Estimated by a model fitted to DFT

Formula	Functional	Remark	Result
Pm3̄m NbO(100) on a Fm3̄m Rh(100) substrate	ML-r2SCAN+rVV10	-	work of interfacial separation 5.3 J/m^2
Fm-3m Rh(110) on P63mc GaN(11-20)	ML-r2SCAN+rVV10	this method failed a lab check: work of separation	work of interfacial separation 2.6 J/m^2
Fm3̄m AgBr(100) on a Pm3̄m CsAu(100) substrate	ML-r2SCAN+rVV10	-	work of interfacial separation 0.6 J/m^2
I4/mmm WSi₂(001) on a R3̄m RbNdS₂(0001) substrate	ML-r2SCAN+rVV10	this method failed a lab check: work of separation	work of interfacial separation 0.3 J/m^2
Rh(001) coating on Ta-ended tungsten carbide-structured TaN(0001)	ML-r2SCAN+rVV10	this method has passed no lab check, and failed one on pairs that react	work of separation (WoS) 7 J/m^2
Fm3̄m LaSb(100) on a P3̄m1 La₂O₃(0001) substrate	ML-r2SCAN+rVV10	this method failed a lab check: work of separation	work of interfacial separation 1 J/m^2
R3̄m HgIn(101̄4) on a Pa3̄ CuS₂(100) substrate	ML-r2SCAN+rVV10	-	work of interfacial separation 0.8 J/m^2
Fm3̄m Al(100) on a Fm3̄m NaCl(110) substrate	ML-r2SCAN+rVV10	this method failed a lab check: work of separation	work of interfacial separation 0.3 J/m^2
Cmcm BaPd(010) on a P6₃/mmc Ti₃Al(101̄0) substrate	ML-r2SCAN+rVV10	-	work of interfacial separation 1.9 J/m^2
Fm3̄m KF(100) on a Fm3̄m SrS(100) substrate	ML-r2SCAN+rVV10	-	work of interfacial separation 0.4 J/m^2
Fm3̄m Au(100) on a R3̄m Sr₃V₂O₈(0001) substrate	ML-r2SCAN+rVV10	this method failed a lab check: work of separation	work of interfacial separation 0.6 J/m^2
P6/mmm BaAg₅(0001) on a P4/mbm YB₄(110) substrate	ML-r2SCAN+rVV10	-	work of interfacial separation 2.5 J/m^2
P6₃/mmc PtSn(101̄0) on a P2₁/m ZrTe₃(101̄) substrate	ML-r2SCAN+rVV10	-	work of interfacial separation 0.9 J/m^2
Im3̄m Fe(100) on a Fm3̄m Co₂MnSi(110) substrate	ML-r2SCAN+rVV10	-	work of interfacial separation 4.4 J/m^2
Pm3̄m ZrIr₃(110) on a Pnnm PtO₂(010) substrate	ML-r2SCAN+rVV10	this method failed a lab check: work of separation	work of interfacial separation 4 J/m^2
R3̄m CuInO₂(112̄0) on a R3̄m CuAlO₂(011̄2) substrate	ML-r2SCAN+rVV10	-	work of interfacial separation 1.1 J/m^2
P4̄m2 AlInAs₂(100) [zincblende (110)] on a C2/c LiTa₃O₈(110) substrate	ML-r2SCAN+rVV10	-	work of interfacial separation 0.7 J/m^2
Pm3̄n W(111) on a Fm3̄m Co₂MnSi(111) substrate	ML-r2SCAN+rVV10	-	work of interfacial separation 6.3 J/m^2
I4/mcm Ir₃Si(110) on a Fm3̄m Co₂FeAl(110) substrate	ML-r2SCAN+rVV10	-	work of interfacial separation 4.9 J/m^2
P6/mmm TaB₂(0001) on a Pm3̄m LaZn(100) substrate	ML-r2SCAN+rVV10	-	work of interfacial separation 3.7 J/m^2
I4/mmm NbPd3(001) on I41/amd Mg2NF(001)	ML-r2SCAN+rVV10	this method failed a lab check: work of separation	work of interfacial separation 2 J/m^2
Fm3̄m Cu(111) on a P6₃/mmc VP(101̄0) substrate	ML-r2SCAN+rVV10	-	work of interfacial separation 2.7 J/m^2
Im3̄m Nb(110) on a P4̄m2 Ga₂AsP(001) [zincblende (100)] substrate	ML-r2SCAN+rVV10	this method failed a lab check: work of separation	work of interfacial separation 3 J/m^2
Fm3̄m Cu(100) on a Cmcm CaAg(111) substrate	ML-r2SCAN+rVV10	-	work of interfacial separation 2.2 J/m^2